Ag13Zn2 (P-1) by ML-r2SCAN+rVV10 => shear modulus 29.3 GPa
trigonal Ti15Cu4As10 (P3m1) by ML-r²SCAN => shear modulus 74 GPa
monoclinic ZnInBiON2 (Cc) by ML-r²SCAN => shear modulus 33.1 GPa
monoclinic InP2O2N3 (Cm) by ML-r²SCAN => shear modulus 75 GPa